Surrogate-model predictions

ML-estimated HSE06 run on silicon, Ag(Si)-Zn(Si) complex finished: Eb (neutral defects, energy released on pairing) = 1.8 eV
ML-HSE06 run on aluminum nitride, In(Al)-Va(N) complex (remark: shallow levels aren't counted) finished: acceptor level (0/-1) above Ev = 4.42 eV
estimated HSE06 run on rutile SnO2 in P42/mnm, Li on Sn's site next to Nb on Sn's site finished: Eb (neutral defects, energy released on pairing) = 3.15 eV
estimated HSE06 run on m-hafnium oxide, Zr(Hf)-H(i) complex (remark: shallow levels aren't counted) finished: transition level (+1/-1) above Ev = 4 eV